Estimates for ideal, clean interfaces

estimated r2SCAN+rVV10 run on PdCu₃(111)/PbTe(111) interface (remark: this method failed a lab check: work of separation) finished: ideal work of separation = 1.3 J m-2
estimated r2SCAN+rVV10 run on Al(110)/MoSi₂(110) interface finished: ideal work of separation = 2.41 J m-2
estimated r2SCAN+rVV10 run on ThIr₅(101̄0)/TiAl₃(001) interface finished: ideal work of separation = 4.77 J m-2
estimated r2SCAN+rVV10 run on MgAl₂O₄(110)/TiCoSb(110) interface finished: ideal work of separation = 2.03 J m-2
estimated r2SCAN+rVV10 run on Pd(110)/Nb₂AlC(101̄0) interface finished: ideal work of separation = 3.71 J m-2
estimated r2SCAN+rVV10 run on TiO(201)/SrS(100) interface (remark: this method failed a lab check: work of separation) finished: ideal work of separation = 1.16 J m-2
estimated r2SCAN+rVV10 run on P-62m TaN(11-20) on P6/mmm TaB2(10-11) finished: ideal work of separation = 2.1 J m-2
estimated r2SCAN+rVV10 run on NbIr₃(100)/CuSbS₂(001) interface (remark: this method failed a lab check: work of separation) finished: ideal work of separation = 2.67 J m-2